Surrogate-model predictions

At the ML-estimated r²SCAN+rVV10 level, a film of Al(100) (Fm$\bar{3}$m) on IrSi(011) (Pnma) shows an ideal work of separation of 2.64 J m-2.
At the ML-estimated r²SCAN+rVV10 level, a film of PdTe(10$\bar{1}$0) (P6$_3$/mmc) on Zr$_5$Si$_3$(10$\bar{1}$0) (P6$_3$/mcm) shows an ideal work of separation of 2.56 J m-2.